Estimated by a model fitted to DFT

compound, symmetry, case, theory, remark, result
h-BN, P63/mmc, single C atom replacing N directly beside Zn substituting for B, ML-estimated HSE06, shallow levels aren't counted, ε(0/-1) − E_V 2.27 eV
monoclinic HfO2, P21/c, W_Hf-Cu_i pair, surrogate HSE06, shallow levels aren't counted, +1/0 ionization level above the VBM 4.42 eV
α-Al2O3, -, "extra, interstitial lithium atom beside nitrogen in place of one oxygen atom", ML-HSE06, shallow levels aren't counted, +4/+2 thermodynamic level (from VBM) 0.67 eV
tetragonal SrTiO3, -, "complex of Re substituting for Sr and an extra, interstitial N atom", surrogate HSE06, shallow levels aren't counted, position of the +5/+4 level above the VBM 1.16 eV
4H-SiC, -, B on Si's site next to Mg on Si's site, ML-predicted HSE06, shallow levels aren't counted, -1/-2 ionization level above the VBM 1.2 eV
bixbyite Sc2O3, -, single Hf atom replacing Sc and the Co_i defect side by side, estimated HSE06, shallow levels aren't counted, +4/+3 level relative to the VBM 0.86 eV
cubic BAs, F-43m, Li on B's site next to S on As's site, estimated HSE06, shallow levels aren't counted, (+1/0) level measured from the valence band maximum 0.04 eV
monoclinic ZrO2, -, O interstitial beside interstitial Na, ML-HSE06, shallow levels aren't counted, location of ε(+2/+1) above the valence band edge 0.72 eV
alpha-Ge, -, substitutional C on the Ge site and a single Te atom replacing Ge side by side, ML-estimated HSE06, shallow levels aren't counted, (+1/0) level measured from the valence band maximum 0.5 eV
ZrSiO4, I41/amd, complex of substitutional lanthanum on the zirconium sublattice and lithium in place of one zirconium atom, ML-predicted HSE06, shallow levels aren't counted, ε(-2/-3) − E_V 2.1 eV
wurtzite AlN, P63mc, Fe_Al-Ga_Al pair, ML-HSE06, shallow levels aren't counted, ε(+1/0) above the valence band maximum 0.44 eV
bixbyite In2O3, -, nearest-neighbour configuration of the Si-on-In substitution and Se occupying one O site, ML-estimated HSE06, shallow levels aren't counted, transition level above valence band (+3/+1) 1.22 eV
"Hf0.5Zr0.5O2 in hafnia's polar orthorhombic form, with Hf and Zr in alternate (001) planes", -, F atom occupying an O site beside C substituting for Hf, estimated HSE06, shallow levels aren't counted, E(+1/-1) − E_VBM 4.2 eV
zinc-blende CdTe, F-43m, nearest-neighbor pair of La at a Cd site and I at a Te site, ML-HSE06, shallow levels aren't counted, position of the +2/0 level above the VBM 1.4 eV
cubic ZnSe, -, S_Se-C_i complex, surrogate HSE06, shallow levels aren't counted, thermodynamic 0/-1 level above the valence band 1.9 eV
2H-MoS2, P63/mmc, Mg substituting for Mo beside a Cl atom occupying a S site, surrogate HSE06, shallow levels aren't counted, transition level above valence band (-1/-2) 0.9 eV
"crystalline InGaZnO4, with Ga and Zn ordered in rows", -, Ca_Zn-Mn_In pair, ML-HSE06, shallow levels aren't counted, ε(+1/0) − E_V 0.94 eV
cubic ZnS, -, I-on-S substitution neighboring vanadium at an interstitial site, surrogate HSE06, shallow levels aren't counted, (2+/+) double donor level above the valence band 2.32 eV
quartz-type GeO2, -, Li on Ge's site next to Sn on Ge's site, ML-estimated HSE06, shallow levels aren't counted, ε(+1/0) referenced to the valence band edge 1.48 eV
zinc-blende SiGe, -, "As in place of one Ge atom next to a missing Si atom, an ordered alloy", estimated HSE06, shallow levels aren't counted, transition level above valence band (-2/-3) 1.09 eV
hexagonal La2O3, -, nearest-neighbor pair of the O vacancy and substitutional C on the O sublattice, ML-estimated HSE06, shallow levels aren't counted, position of the +1/0 level above the VBM 3.13 eV
wurtzite GaN, P63mc, Si on Ga's site next to interstitial Co, estimated HSE06, shallow levels aren't counted, +2/0 ionization level above the VBM 3.19 eV
wurtzite BeO, -, first-neighbour pair formed by the Be vacancy and one Lu atom in place of a host Be atom, estimated HSE06, shallow levels aren't counted, location of ε(0/-1) above the valence band edge 2.05 eV
diamond cubic Si, Fd-3m, "interstitial Na next to interstitial vanadium (V, which isn't a vacancy)", surrogate HSE06, shallow levels aren't counted, transition level above valence band (+2/+1) 0.57 eV